LaPt$_{2}$ZnSi [No. 129] / ML-r²SCAN / small-sphere absorption in water over the 400–700 nm range 22 μm²/μm³
Ni$_{2}$InZn [No. 166] / ML-r²SCAN / small-sphere absorption in water over the 400–700 nm range 23 μm²/μm³
Na9Y6Tl3Co3Bi2 [Im-3] / ML-r²SCAN / small-sphere absorption in water over the 400–700 nm range 18 μm²/μm³
P$_{2}$Te$_{3}$ [No. 12] / ML-r2SCAN+rVV10 / small-sphere absorption in water over the 400–700 nm range 9 μm²/μm³
Y$_{2}$ZrNi$_{3}$GeC [No. 63] / ML-r²SCAN / small-sphere absorption in water over the 400–700 nm range 18 μm²/μm³
Hf$_{2}$Ni$_{9}$Sn [No. 123] / ML-r²SCAN / small-sphere absorption in water over the 400–700 nm range 12 μm²/μm³
MgZnGa [No. 189] / ML-r²SCAN / small-sphere absorption in water over the 400–700 nm range 6.5 μm²/μm³
TiCu$_{6}$Al$_{6}$ [No. 71] / ML-r²SCAN / small-sphere absorption in water over the 400–700 nm range 13 μm²/μm³
Co3AgN [Pm-3m, no. 221] / ML-r²SCAN / small-sphere absorption in water over the 400–700 nm range 16 μm²/μm³
Zr$_{6}$IrAu [No. 139] / ML-r²SCAN / small-sphere absorption in water over the 400–700 nm range 15 μm²/μm³
ThMg$_{4}$IrPd [No. 10] / ML-r²SCAN / small-sphere absorption in water over the 400–700 nm range 21 μm²/μm³
YZrPt$_{6}$ [No. 123] / ML-r²SCAN / small-sphere absorption in water over the 400–700 nm range 7.4 μm²/μm³
Ti$_{6}$Bi$_{4}$Te$_{6}$C$_{5}$ [No. 164] / ML-r²SCAN / small-sphere absorption in water over the 400–700 nm range 13 μm²/μm³
CoRh2Ir [I-4m2] / ML-r²SCAN / small-sphere absorption in water over the 400–700 nm range 7.1 μm²/μm³
Mg$_{2}$Ni$_{12}$Si$_{7}$ [No. 174] / ML-r²SCAN / small-sphere absorption in water over the 400–700 nm range 19 μm²/μm³
HfPt$_{4}$Zn$_{5}$ [No. 123] / ML-r²SCAN / small-sphere absorption in water over the 400–700 nm range 21 μm²/μm³
MgGa6Ge2 [C2/m] / ML-r²SCAN / small-sphere absorption in water over the 400–700 nm range 5.2 μm²/μm³
Y$_{2}$Pt$_{4}$CuAu$_{3}$ [No. 115] / ML-r²SCAN / small-sphere absorption in water over the 400–700 nm range 16 μm²/μm³
Y$_{2}$SnGa$_{3}$ [No. 69] / ML-r²SCAN / small-sphere absorption in water over the 400–700 nm range 13 μm²/μm³
HfPt6Al [R-3m] / ML-r²SCAN / small-sphere absorption in water over the 400–700 nm range 10 μm²/μm³
Ca$_{3}$PdIn$_{3}$Sn$_{2}$ [No. 189] / ML-r²SCAN / small-sphere absorption in water over the 400–700 nm range 16 μm²/μm³
SrAu$_{4}$PtAl$_{2}$ [No. 215] / ML-r²SCAN / small-sphere absorption in water over the 400–700 nm range 20 μm²/μm³
Co2NbGa [I-42m] / ML-r²SCAN / small-sphere absorption in water over the 400–700 nm range 7.2 μm²/μm³
Ta2CoGe [P-1] / ML-r²SCAN / small-sphere absorption in water over the 400–700 nm range 12 μm²/μm³